ML-r2SCAN and HSE06 gives LaFe2PtS5 [P-1] a double refraction of 0.547.

ML-r2SCAN predicts that NiPd2CaAs [Ibam] has a tensile modulus of 97 GPa.

ML-r2SCAN gives Cu4Ca2P3O2 [I4/mmm] a Pugh's ductility index (B/G) of 2.01.

ML-r2SCAN predicts that SnV3Hf2 [C2/m] has a longitudinal wave velocity of 4.51 km/s.

ML-r2SCAN gives Cs2CaMg2Ge5 [I-42m] a Debye temperature from the mean lattice vibrational frequency of 258 K.

ML-r2SCAN gives Rb6Zn3In7Co2Ni3 [Im-3m] an interband ε2 at 5 eV of 3.13.

ML-r2SCAN gives Al6PdMg2 [P-3m1] an elastic stiffness C33 of 129 GPa.

ML-r2SCAN predicts that SrMn6Ga8Cu14 [I-4m2] has a R at λ = 450 nm of 53.2 %.

ML-r2SCAN and PBEsol+U predicts that NiIn2Zr2S6 [C2] has an ωLO,max of 353 cm^-1.

ML-HSE06 gives PaNiNO5 [Pmn21] a predicted min. direct gap of 3.28 eV.

ML-r2SCAN+rVV10 with HSE06 band edges gives a tetragonal Ba2SnO4(001)/pyrochlore-type La2Zr2O7(110) junction an Ec(Ba2SnO4) - Ec(La2Zr2O7) of -0.58 eV.

ML-r2SCAN predicts that CoSc8Ge3 [P63mc] has a largest local spin moment inside an integration sphere of 0.71 μB.

ML-r2SCAN gives KSc3TlCuTe7 [C2] a ν of 0.286.

ML-r2SCAN predicts that TiGe53 [F-43m] has a hole polaron effective mass of 0.38 m_0.

ML-r2SCAN gives the ZnGeF6 (01-12) surface [R-3] an energy of filled surface states above the top of the valence band of 0.365 eV.

ML-r2SCAN+rVV10 gives C2H7YO8S [P-1] a max. phononic bandgap width of 1446 cm^-1.